Values estimated by a neural network

Calculations on MnAlGe/GaN(000-1) with ML-r²SCAN with HSE06 band edges (remark: this method failed a lab check) yield a φBn of 0.42 eV.

Calculations on Ir on AlN(0001) with ML-r²SCAN with HSE06 band edges (remark: this method failed a lab check) yield a φBn of 3.54 eV.

Calculations on LaIr2/ZnO(000-1) with ML-r²SCAN with HSE06 band edges (remark: this method failed a lab check) yield a φBn of 0.05 eV.

With ML-r²SCAN with HSE06 band edges, we obtain for ScSn2/α-Ga2O3(0001) (remark: this method failed a lab check) a φBn of 0.18 eV.

With ML-r²SCAN with HSE06 band edges, we obtain for Pd5B2/CdTe(110) (remark: this method failed a lab check) a φBn of 0.23 eV.

Calculations on AuIn2 on β-Ga2O3(100) with ML-r²SCAN with HSE06 band edges (remark: this method failed a lab check) yield a φBn of 0.42 eV.

Calculations on TiNi2Ga on Cd2SeTe(110) with ML-r²SCAN with HSE06 band edges (remark: this method failed a lab check) yield a φBn of -0.31 eV.

Calculations on WB/c-BN(001) with ML-r²SCAN with HSE06 band edges (remark: this method failed a lab check) yield a φBn of 3.04 eV.